| Compound | Symmetry | Case | Method | Remark | Result |
|---|---|---|---|---|---|
| CaZrSi2O7 | P-1 | - | ML-r²SCAN | - | ionic permittivity 9.1 |
| InP2Y | I-42d, No. 122 | P on the In site (P_In), at the chemical potential limit most favorable to the defect | ML-r2SCAN with HSE06 band edges | further charges may be stable | formation energy with Fermi level at valence band top (charge 0) 1.80 eV |